Properties predicted by machine learning for possibly hypothetical materials

Task: estimate the ML model of a dielectric-dependent hybrid+SOC result for β-Al1.5In0.25Ga0.25O3/β-Al1.25In0.5Ga0.25O3 grown on β-Ga2O3(001) (remark: this method failed a lab check).
Answer: Ec(β-Al1.25In0.5Ga0.25O3) - Ec(β-Al1.5In0.25Ga0.25O3) -0.43 eV

Task: estimate the ML model of a dielectric-dependent hybrid+SOC result for SrHfO3/SrSnO3 on PrScO3(001) (remark: this method failed a lab check).
Answer: Ec(SrSnO3) - Ec(SrHfO3) -2.24 eV